Within ML-r²SCAN+U, monoclinic Ca$_3$Mo$_2$O$_7$ (space group Cc) is found to have a G of 68 GPa.
tetragonal FeCo$_3$Ni$_4$ (space group I4/mmm) was studied in ML-r2SCAN, where its G equals 100 GPa.